Within ML-r2SCAN+rVV10, monoclinic HfTe<sub>3</sub>(001)/cubic ZrN(100) is found to have a contact potential difference Φ(film) − Φ(substrate) of 2.8 eV. Mg<sub>3</sub>Ti<sub>2</sub>Ga<sub>3</sub> in Pmmm was studied in ML-r2SCAN meta-GGA, where its reflectivity for light of wavelength 633 nm equals 53 %. Within ML-r2SCAN meta-GGA, NbIrRuZn in I-4m2 is found to have a resistivity scaling figure of merit ρλ for the best axis of 10 ×10⁻¹⁶ Ω m². Within ML-r2SCAN+rVV10, Pd2PtSe6 in C2/m is found to have an elastic modulus c<sub>13</sub> of 29 GPa. Within ML-r2SCAN meta-GGA, LuIn(AsO<sub>4</sub>)<sub>2</sub> in I-4m2 is found to have a phonon free energy at 600 K of -41 meV/atom. InScO<sub>3</sub> in P6<sub>3</sub>cm (at 300 K) was studied in ML-r2SCAN meta-GGA, where its frequency at 50% cumulative lattice thermal conductivity equals 62 cm^-1. non-crystalline B<sub>0.54</sub>Ga<sub>0.23</sub>Zr<sub>0.16</sub>Mg<sub>0.07</sub>O<sub>1.545</sub> was studied in ML-r2SCAN with HSE06's shift (remark: a learned potential made the glass; this method failed a lab check), where its refractive index at 633 nm equals 1.73. the Li(110)–Si-terminated V<sub>3</sub>Si(111) interface was studied in ML-r2SCAN+rVV10 (remark: this method failed a lab check), where its adhesion work (no more than twice the surface energy of the metal) equals 1.1 J m-2. Ca<sub>2</sub>TiPd<sub>4</sub>Ga<sub>3</sub> in P-4m2 was studied in ML-r2SCAN meta-GGA, where its imaginary part of the interband dielectric function at 5 eV equals 5.7. Within ML-r2SCAN meta-GGA, Sr<sub>2</sub>FeS<sub>3</sub> in Pnma is found to have a phonon free energy at 1000 K of -385 meV/atom. The (113) facet of lanthanum(III) tungstate (La<sub>2</sub>W<sub>3</sub>O<sub>12</sub>) in P-4m2 was studied in ML-r2SCAN meta-GGA, where its scalar surface stress ½ Tr f (positive if tensile) equals 0.6 N/m. Cs<sub>2</sub>RbCa<sub>2</sub>F<sub>7</sub> in P2<sub>1</sub> was studied in ML-r2SCAN meta-GGA, where its E<sub>coh</sub> (SOC) equals 4.6 eV per atom.